crystal  theory  remark  electron barrier [eV]
monolayer MoSe$_2$ on a MoSi$_2$(110) electrode  ML-r2SCAN+rVV10 with HSE06 band edges  this method failed a lab check  0.55
monolayer GaTe on a TaN(100) electrode  ML-r2SCAN+rVV10 with HSE06 band edges  this method failed a lab check  0.47
monolayer GaS on a HfSiS electrode  ML-r2SCAN+rVV10 with HSE06 band edges  this method failed a lab check  1.19
monolayer SnO on a HfTe$_2$ electrode  ML-r2SCAN+rVV10 with HSE06 band edges  this method failed a lab check  2.63